Formula  Symmetry  Functional  Effective mass (holes) [m_0]
CsRbF2  P6_3, No. 173  ML-r2SCAN  4.9